Estimated by a model fitted to DFT

{"compound": "AlN", "system": "defect pair of a N antisite on the Al site and Re on the Al site (NAl–ReAl)", "method": "estimated HSE06", "binding energy of the complex for N_{Al}^-1 + Re_{Al}^+1 ⇌ (N_{Al}-Re_{Al})^0 (positive = bound) [eV]": 2.25}
{"compound": "3C-SiC", "system": "defect pair of Au on the C site and B on the C site (AuC–BC)", "method": "estimated HSE06", "binding energy of the complex for Au_{C}^+1 + B_{C}^-1 ⇌ (Au_{C}-B_{C})^0 (positive = bound) [eV]": 1.14}
{"compound": "hexagonal La2O3", "space_group": "P-3m1", "system": "Al on La's site next to Ba on La's site", "method": "ML-HSE06", "binding energy of the complex for Al_{La}^+1 + Ba_{La}^-1 ⇌ (Al_{La}-Ba_{La})^0 (positive = bound) [eV]": 0.48}
{"compound": "β-Ga2O3", "system": "defect pair of Ta on the Ga site and Zr on the Ga site (TaGa–ZrGa)", "method": "ML-estimated HSE06", "binding energy of the complex for Ta_{Ga}^+2 + Zr_{Ga}^+1 ⇌ (Ta_{Ga}-Zr_{Ga})^+3 (positive = bound) [eV]": -0.61}
{"compound": "α-quartz GeO2", "space_group": "P3121", "system": "Hf on Ge's site next to interstitial C", "method": "surrogate HSE06", "binding energy of the complex for Fermi level at the host's own trapped hole's level (positive = bound) [eV]": 0.34}
{"compound": "Si", "system": "defect pair of a vanadium substitutional and the O interstitial", "method": "ML-estimated HSE06", "binding energy of the complex for vanadium_{Si}^+1 + O_{i}^0 ⇌ (vanadium_{Si}-O_{i})^+1 (positive = bound) [eV]": 0.57}
{"compound": "MgO", "system": "defect pair of B on the Mg site and Cl on the O site (BMg–ClO)", "method": "surrogate HSE06", "binding energy of the complex for B_{Mg}^-2 + Cl_{O}^+1 + e⁻ ⇌ (B_{Mg}-Cl_{O})^-2 (positive = bound) [eV]": 2.44}
{"compound": "2H-MoS2", "space_group": "P63/mmc", "system": "Be on Mo's site next to interstitial Na", "method": "surrogate HSE06", "binding energy of the complex for Be_{Mo}^-3 + Na_{i}^+1 ⇌ (Be_{Mo}-Na_{i})^-2 (positive = bound) [eV]": 1.52}
{"compound": "monoclinic ordered Hf0.5Zr0.5O2", "space_group": "#7", "system": "defect pair of Si on the Hf site and the Li interstitial (Si_{Hf}–Li_{i}), ordered alloy structure", "method": "ML-predicted HSE06", "binding energy of the complex for neutral pair from neutral constituents (positive = bound) [eV]": 1.27}
{"compound": "diamond-cubic Ge", "space_group": "Fd-3m", "system": "Al on Ge's site next to interstitial N", "method": "ML-estimated HSE06", "binding energy of the complex for Al_{Ge}^-1 + N_{i}^0 ⇌ (Al_{Ge}-N_{i})^-1 (positive = bound) [eV]": 0.61}
{"compound": "corundum (Al2O3)", "system": "defect pair of C on the O site and Se on the O site (CO–SeO)", "method": "estimated HSE06", "binding energy of the complex for E_F at the VBM (positive = bound) [eV]": -2.36}
{"compound": "zircon-type HfSiO4", "system": "defect pair of Mg on the Hf site and a Si antisite on the Hf site (MgHf–SiHf)", "method": "estimated HSE06", "binding energy of the complex for neutral pair from neutral constituents (positive = bound) [eV]": 1.01}